* Mn2Pd3O8 (space group C2/m, monoclinic): ML-r2SCAN+U effective mass (holes) 4.6 m_0
* NbPtGa (space group F-43m, cubic): ML-r2SCAN effective mass (holes) 0.62 m_0
* Ca3MgS4 (space group P4/mmm, tetragonal): ML-r2SCAN effective mass (holes) 0.96 m_0
* HfP2Se7 (space group Cc, monoclinic): ML-r2SCAN+rVV10 effective mass (holes) 1.87 m_0
* TiGeNOF9 (space group P2_13, cubic): ML-r2SCAN effective mass (holes) 41 m_0
* Sr3MgBr8 (space group R-3m, rhombohedral): ML-r2SCAN+rVV10 effective mass (holes) 1.85 m_0
* C2H14N6O6As2Zn (space group Fdd2, orthorhombic): ML-r2SCAN+rVV10 effective mass (holes) 9.5 m_0
* Al4V2CrCO13 (space group P42nm): ML-r2SCAN+U effective mass (holes) 6.5 m_0
* Na8TaFe2ReO13 (space group P-1, triclinic): ML-r2SCAN+rVV10 effective mass (holes) 12.7 m_0
* C10H14CdI8O2 (space group P-1): ML-r2SCAN+rVV10 effective mass (holes) 3.03 m_0
* RbAuSiS3 (space group C2/m, monoclinic): ML-r2SCAN+rVV10 effective mass (holes) 1.04 m_0
* Be6Al2O9 (space group P-31m): ML-r2SCAN, without spin-orbit coupling, averaged at 300 K, over all directions mean hole effective mass m_h* 2.34 m_0
* Ca2ZnMoO6 (space group P2_1/c, monoclinic): ML-r2SCAN effective mass (holes) 2.58 m_0
* Hg3P2O2S6 (space group P-3, trigonal): an ML model of a calculation of effective masses (r2SCAN on HSE06's structure, without spin-orbit coupling) mean hole effective mass m_h* 1.39 m_0
* ZnSeO4 (space group Pmn2_1, orthorhombic): ML-r2SCAN effective mass (holes) 2.80 m_0
* Cs3RuH7 (space group Fmm2, orthorhombic): ML-r2SCAN effective mass (holes) 21.8 m_0